Estimates, from a fitted model

For each compound: ML-estimated volume per atom [Å³]; ML-estimated modulus of rigidity [GPa]
NbIn₆Re₃O₂₂ (niobium indium rhenium oxide), 12.43 54
In₂H₁₂C₈N₄O₅, 10.45 9.5
Na2PdI4, 36.9 5.9
Na₂PdO₂ (sodium palladium oxide), 13.22 33.5
DyInW₂O₉ (dysprosium indium tungsten oxide), 13.19 44.6
Ga₂Mo₅P (gallium molybdenum phosphide) (I4/mcm), 14.60 99
Ba₀.₁₂Sr₀.₈₈ZrO₃ (barium strontium zirconium oxide), 13.97 92
Nd₁.₅₂Ce₀.₄₈CuO₄ (neodymium cerium copper oxide), 13.14 71
Se7C3Ga2H12O2, 15.22 7.5
FeH₅C₅OCl₃, 14.23 6.1
Ba1 F1 Ni1 S1, 18.58 32.8
As2 Cu1 O7 Pb1, 13.48 29.8
Nd1 O1 S1, 18.50 46.1
SrBeF₄ (strontium beryllium fluoride), 12.63 28.8
F2 Na1 O3 Te1 Y1, 14.34 29.3
Ba₁.₆₈Ca₀.₂Ta₁₅O₃₂ (barium calcium tantalum oxide), 12.54 73
intermetallic SmGaAu₂, 19.93 25.4
F5 Fe1 Gd1 H4 O2, 10.55 23.8
F2 N1 Na1 O1, 13.45 9.5
ErAl2Co6ClO13, 11.05 56
Co3 H1 O9 Si2 Sr1, 11.34 48.6
Cs1 Eu1 O8 S2, 14.96 20.1
intermetallic CeZn₁₃, 16.05 51
C6 O6 Se1 (Pnma), 14.69 5.7
SrPr₂PdO₅ (strontium praseodymium palladium oxide), 14.49 63
PrB12, 8.36 191
BaSr₄Pb₂N₄ (barium strontium lead nitride), 23.9 26.4
MnB4Fe3, 8.34 140
P3 Rb1 S9 Sr1, 25.0 10.7
Na₂Fe₂W₃O₁₂ (sodium iron tungsten oxide), 12.33 39.3
Dy2B3C2 (Cmmm), 12.00 68
RbV₂AgO₆ (rubidium vanadium silver oxide), 15.80 16.8